# Surrogate-model predictions for materials that may not exist

compound; space group; method; result
Y16In7Si2Ag6; I222; ML-DFT (r2SCAN); plasma energy in r2SCAN 1.43 eV
TiNb23Ni14Ge21B4; P3, trigonal; ML-DFT (r2SCAN); plasma frequency 1.54 eV
BaHf2Mg3Pb11; I4_1/amd, tetragonal; ML-r2SCAN+rVV10; plasma frequency 3.50 eV
Ti5HfN4; R-3m; ML-DFT (r2SCAN); plasma frequency 3.26 eV
Y3Cu2Zn9; Immm, orthorhombic; ML-DFT (r2SCAN); plasma frequency 4.02 eV
ZrZnGaAl; Pmmm, orthorhombic; ML-DFT (r2SCAN); plasma frequency 5.77 eV
Be5B2; Cmmm, orthorhombic; ML-DFT (r2SCAN); plasma frequency 5.63 eV
La3BiNTe; P2_1/m, monoclinic; ML-r2SCAN+rVV10; plasma frequency 1.72 eV